Compound  Symmetry  Theory  C44 [GPa]
BaPdTeO6  P-31c  ML-DFT (r2SCAN)  39.0
Sn4H8Cl2O3  P21  ML-r²SCAN+rVV10  6.7